Values estimated by a neural network for known or invented materials (not first-principles results).

We ran ML-r²SCAN on Cs₂BaI₄ [R-3] and found that its heat of formation is -1.88 eV per atom.